Task: estimate the ML-DFT-r2SCAN result for orthorhombic Zr<sub>3</sub>CBi (Cmcm, no. 63).
Answer: R at the reflectance dip 38.8 %

Q: What does ML-DFT-r2SCAN give for HfMg19NbRh2 (C2/m)?
A: The R at the reflectance dip is 62.2 %.

Q: What does ML-r2SCAN+U give for LiIrPdSe4 (P-43m)?
A: The R at the reflectance dip is 31.4 %.

Task: estimate the ML-DFT-r2SCAN result for LaMg14Zn6Rh2 (R-3m).
Answer: R at the reflectance dip 63.7 %

Task: estimate the ML-DFT-r2SCAN result for tetragonal Au<sub>3</sub>Pt<sub>10</sub>Mg<sub>3</sub> (I4/mmm, no. 139).
Answer: R at the reflectance dip 59.9 %

Task: estimate the ML-DFT-r2SCAN result for tetragonal InGaPdAg (P4mm, no. 99).
Answer: R at the reflectance dip 62.0 %

Task: estimate the ML-DFT-r2SCAN result for Sr2CaY6Mg3B8 (Pmm2).
Answer: R at the reflectance dip 40.0 %

Task: estimate the ML-DFT-r2SCAN result for CaZrSi (P4/nmm).
Answer: R at the reflectance dip 39.9 %

Q: What does ML-DFT-r2SCAN give for rhombohedral PdSc<sub>3</sub>Hf<sub>2</sub>C<sub>2</sub> (R-3m, no. 166)?
A: The R at the reflectance dip is 35.6 %.

Q: What does ML-DFT-r2SCAN give for tetragonal TeTiCu<sub>4</sub>Zn<sub>2</sub> (P4/mmm, no. 123)?
A: The R at the reflectance dip is 44.7 %.

Task: estimate the ML-DFT-r2SCAN result for monoclinic Zr<sub>2</sub>Zn<sub>3</sub>Ca (C2/m, no. 12).
Answer: R at the reflectance dip 48.4 %

Task: estimate the ML-DFT-r2SCAN result for Y6C2FeAu3 (C2/m).
Answer: R at the reflectance dip 41.0 %